compound  method  remark  work of separation [J m⁻²]
Cu(110) [Fm-3m]/TlF$_3$(010) [Pnma]  ML-r2SCAN+rVV10  this method failed a lab check  2.05